Machine-learning estimates, not calculations

ML-r2SCAN+rVV10 gives the Cu(001)/Sr-ended SrHfO₃(010) (orthorhombic perovskite type) interface (remark: this method failed a lab check: a work of adhesion's change between two substrates) a separation work of 1.08 J m-2. ML-r2SCAN+rVV10 predicts that the ZrB₂(101̄1)/Sc₃InN(100) interface has an ideal work of separation (W_sep) of 2.93 J m-2. ML-r2SCAN+rVV10 predicts that Immm Nb3B4(001) on I4/mmm In(110) has an ideal work of separation (W_sep) of 2.62 J m-2. ML-r2SCAN+rVV10 gives the Cu(110)/Sc₂O₂S(0001) interface (remark: this method failed a lab check: work of separation) an ideal work of separation (W_sep) of 0.93 J m-2. ML-r2SCAN+rVV10 predicts that the Rh(100)/Bi₂GeO₅(100) interface (remark: this method failed a lab check: work of separation) has an ideal work of separation (W_sep) of 1.96 J m-2. ML-r2SCAN+rVV10 gives Nb(110) on Si-ended Mo5Si3(110) (W5Si3 structure) (remark: this method has passed no lab check, and failed one on pairs that react) a separation work of 4.24 J m-2. ML-r2SCAN+rVV10 gives Fd-3m ZnAl2O4(100) on P-3m1 MgBe2N2(10-11) an ideal work of separation (W_sep) of 1.56 J m-2. ML-r2SCAN+rVV10 predicts that NiAl(110) on TaN-ended TaN(10−11) (tungsten carbide structure) (remark: this method has passed no lab check, and failed one on pairs that react) has a separation work of 2.89 J m-2. ML-r2SCAN+rVV10 gives the CaO(100)/LiCoO₂(0001) interface an ideal work of separation (W_sep) of 1.51 J m-2. ML-r2SCAN+rVV10 gives Pm-3m Pd3Sn(100) on Ccce AuSn4(010) an ideal work of separation (W_sep) of 2.83 J m-2. ML-r2SCAN+rVV10 predicts that the Ti₅Si₃(101̄0)/PbF₂(110) interface (remark: this method failed a lab check: work of separation) has an ideal work of separation (W_sep) of 2.19 J m-2. ML-r2SCAN+rVV10 gives P-3m1 Co2AlSi2(01-11) on Fm-3m BaO(100) (remark: this method failed a lab check: work of separation) an ideal work of separation (W_sep) of 1.12 J m-2. ML-r2SCAN+rVV10 predicts that the Nb₅Te₄(100)/GeS(001) interface (remark: this method failed a lab check: work of separation) has an ideal work of separation (W_sep) of 0.77 J m-2. ML-r2SCAN+rVV10 gives the MnGa(001)/Nb₄N₅(100) interface an ideal work of separation (W_sep) of 2.95 J m-2. ML-r2SCAN+rVV10 gives F-43m ZnSe(100) on Fd-3m ZnAl2O4(100) an ideal work of separation (W_sep) of 1.91 J m-2. ML-r2SCAN+rVV10 predicts that the MnBi(101̄0)/LiAlSi(110) interface (remark: this method failed a lab check: work of separation) has an ideal work of separation (W_sep) of 1.38 J m-2. ML-r2SCAN+rVV10 predicts that the ZrRu(100)/Ni₃S₂(101̄1) interface has an ideal work of separation (W_sep) of 3.45 J m-2. ML-r2SCAN+rVV10 gives the AuSn(101̄1)/PtS(001) interface (remark: this method failed a lab check: work of separation) an ideal work of separation (W_sep) of 1.15 J m-2. ML-r2SCAN+rVV10 gives CuAu(101) on Mo2N(100) (anti-anatase structure) (remark: this method has passed no lab check, and failed one on pairs that react) a separation work of 2.73 J m-2. ML-r2SCAN+rVV10 predicts that the SrGa₄(112)/Cu₂CdSnTe₄(001) interface (remark: this method failed a lab check: work of separation) has an ideal work of separation (W_sep) of 0.94 J m-2. ML-r2SCAN+rVV10 gives the Ti₃AlC(100)/Sn(110) interface an ideal work of separation (W_sep) of 2.33 J m-2. ML-r2SCAN+rVV10 predicts that R-3m CdCl2(0001) on P-3m1 Nd2O3(0001) has an ideal work of separation (W_sep) of 0.42 J m-2. ML-r2SCAN+rVV10 gives the Pd(100)/Gd₃BiO₃(100) interface (remark: this method failed a lab check: work of separation) an ideal work of separation (W_sep) of 2.78 J m-2. ML-r2SCAN+rVV10 predicts that the ZnSb(100)/Si(110) interface has an ideal work of separation (W_sep) of 1.45 J m-2.